Q: What does ML-DFT-HSE06 give for Be3CdTe4 (P-43m)?
A: The estimated energy band gap is 2.7 eV.

Task: estimate the ML-QSGW result for SnGe5Si (Cc).
Answer: estimated energy band gap 1.0 eV

Q: What does ML-DFT-HSE06 give for GdLaBi16As6Se18 (P1)?
A: The estimated energy band gap is 0.9 eV.

Task: estimate the ML-DFT-HSE06 result for CsGeSe2 (C2/m).
Answer: estimated energy band gap 2.3 eV

Q: What does ML-DFT-HSE06 give for GeSiS4 (C2/c)?
A: The estimated energy band gap is 3.1 eV.

Task: estimate the ML-DFT-HSE06 result for BaGa2As2 (P21/c).
Answer: estimated energy band gap 1.7 eV

Q: What does ML-DFT-HSE06 give for Sr2Pd10H (Cmm2)?
A: The estimated energy band gap is 0.0 eV.

Q: What does ML-DFT-HSE06 give for CsKRb2Co4Br16 (Pc)?
A: The estimated energy band gap is 1.8 eV.

Task: estimate the ML-DFT-HSE06 result for HgNaTe2 (P-4m2).
Answer: estimated energy band gap 0.0 eV

Q: What does ML-DFT-HSE06 give for Ga4SiSnTeAs5 (P-1)?
A: The estimated energy band gap is 0.5 eV.

Task: estimate the ML-DFT-HSE06 result for CrNiSe4 (C2/m).
Answer: estimated energy band gap 0.0 eV

Q: What does ML-DFT-HSE06 give for Np2AsON (P3m1)?
A: The estimated energy band gap is 0.6 eV.

Q: What does an ML model of an optimally tuned hybrid with spin-orbit coupling give for LaPrBRhS6 (P21/c) (remark: 4f levels left out)?
A: The estimated energy band gap is 2.0 eV.

Task: estimate the ML-G0W0 with spin-orbit coupling result for CaAl2P2O7 (R32).
Answer: estimated energy band gap 7.7 eV

Q: What does ML-GW (G₀W₀@r2SCAN) give for Cs3V2AsO8 (P1)?
A: The estimated energy band gap is 5.7 eV.

Task: estimate the ML-DFT-HSE06 result for Al2La2SrO7 (I4/mmm).
Answer: estimated energy band gap 4.4 eV

Q: What does ML-DFT-HSE06 give for Na3Pa3I8 (Cm)?
A: The estimated energy band gap is 0.4 eV.

Task: estimate the ML-DFT-HSE06 result for In38Te18RuS18 (P3m1).
Answer: estimated energy band gap 0.9 eV

Q: What does ML-DFT-HSE06 give for Al2Sc2Na2O (I4/mmm)?
A: The estimated energy band gap is 0.0 eV.

Q: What does ML-DFT-HSE06 give for In2AgPTe2 (I-4m2)?
A: The estimated energy band gap is 0.7 eV.

Q: What does ML-DFT-HSE06 give for InSi2Hg3P3 (Imm2)?
A: The estimated energy band gap is 0.0 eV.

Q: What does ML-DFT-HSE06 give for Al2GaYO6 (R3)?
A: The estimated energy band gap is 6.4 eV.

Q: What does ML-DFT-HSE06 give for Zn2GeSiP4 (I-4)?
A: The estimated energy band gap is 1.8 eV.

Task: estimate the ML-DFT-HSE06 result for Pt3SrO7 (P2).
Answer: estimated energy band gap 2.6 eV

Task: estimate the ML-DFT-HSE06 result for P10H12Se4 (P-1).
Answer: estimated energy band gap 3.1 eV

Task: estimate the ML-DFT-HSE06 result for NbBa3O8Se2I (Pmmn).
Answer: estimated energy band gap 3.4 eV

Q: What does ML-DFT-HSE06 give for AgGd2Si3 (Cm)?
A: The estimated energy band gap is 0.0 eV.

Task: estimate the ML-DFT-HSE06 result for TiBa3O5 (I4/mcm).
Answer: estimated energy band gap 4.2 eV

Q: What does ML-DFT-HSE06 give for Hg2BiLa4As (P2/m)?
A: The estimated energy band gap is 0.0 eV.

Q: What does ML-DFT-HSE06 give for Ca4Ge2C3N (P21/m)?
A: The estimated energy band gap is 0.0 eV.

Q: What does ML-DFT-HSE06 give for V5Ba5O14 (C2/m)?
A: The estimated energy band gap is 1.3 eV.

Q: What does ML-DFT-HSE06 give for Cu2AgKBr4 (I222)?
A: The estimated energy band gap is 3.0 eV.